Q: What does ML-r²SCAN+rVV10 give for the Au (111)–Al-ended V₂AlC (0001) interface (remark: this method failed a lab check)?
A: The reversible work per unit area to separate the interface into two free surfaces is 3.06 J m-2.

Q: What does ML-r²SCAN+rVV10 give for the Pd (111)–IrO₂ (110) interface (remark: this method failed a lab check)?
A: The reversible work per unit area to separate the interface into two free surfaces is 2.21 J m-2.

Task: estimate the ML-r²SCAN+rVV10 result for Pd(111) on AlPO4(10−12) (berlinite structure) (remark: this method failed a lab check).
Answer: reversible work per unit area to separate the interface into two free surfaces 0.71 J m-2

Task: estimate the ML-r²SCAN+rVV10 result for the Sn (100)–Mo-ended Mo₃Si (001) interface (remark: this method failed a lab check).
Answer: reversible work per unit area to separate the interface into two free surfaces 2.51 J m-2

Q: What does ML-r²SCAN+rVV10 give for Co(0001) on SiO2(111) (α-cristobalite structure) (remark: this method failed a lab check)?
A: The reversible work per unit area to separate the interface into two free surfaces is 0.83 J m-2.

Task: estimate the ML-r²SCAN+rVV10 result for the CuPd (110)–TiO2-ended BaTiO₃ (001) interface (remark: this method failed a lab check).
Answer: reversible work per unit area to separate the interface into two free surfaces 1.48 J m-2

Q: What does ML-r²SCAN+rVV10 give for the Co (0001)–LaB₆ (111) interface (remark: this method failed a lab check)?
A: The reversible work per unit area to separate the interface into two free surfaces is 2.64 J m-2.

Q: What does ML-r²SCAN+rVV10 give for the NiAl (110)–BaSO₄ (100) interface (remark: this method failed a lab check)?
A: The reversible work per unit area to separate the interface into two free surfaces is 0.49 J m-2.

Q: What does ML-r²SCAN+rVV10 give for the Ru (0001)–diamond-structured C (111) interface (remark: this method failed a lab check)?
A: The reversible work per unit area to separate the interface into two free surfaces is 2.70 J m-2.

Task: estimate the ML-r²SCAN+rVV10 result for the Mo (110)–Ga-ended Ti₂GaC (0001) interface (remark: this method failed a lab check).
Answer: reversible work per unit area to separate the interface into two free surfaces 4.25 J m-2

Task: estimate the ML-r²SCAN+rVV10 result for the Ce (111)–baddeleyite-structured ZrO₂ (001) interface (remark: this method failed a lab check).
Answer: reversible work per unit area to separate the interface into two free surfaces 2.09 J m-2

Task: estimate the ML-r²SCAN+rVV10 result for the Ru (0001)–Mg₂SiO₄ (100) interface (remark: this method failed a lab check).
Answer: reversible work per unit area to separate the interface into two free surfaces 1.07 J m-2

Q: What does ML-r²SCAN+rVV10 give for Sr(001) on Ta2O5(110) (B-type pentoxide structure) (remark: this method failed a lab check)?
A: The reversible work per unit area to separate the interface into two free surfaces is 1.80 J m-2.

Task: estimate the ML-r²SCAN+rVV10 result for the Ta (110)–MoO₂ (010) interface (remark: this method failed a lab check).
Answer: reversible work per unit area to separate the interface into two free surfaces 3.75 J m-2

Task: estimate the ML-r²SCAN+rVV10 result for the Ag (111)–V-ended V₃Si (111) interface (remark: this method failed a lab check).
Answer: reversible work per unit area to separate the interface into two free surfaces 2.55 J m-2

Q: What does ML-r²SCAN+rVV10 give for the Cr (110)–Li₂SiO₃ (100) interface (remark: this method failed a lab check)?
A: The reversible work per unit area to separate the interface into two free surfaces is 0.67 J m-2.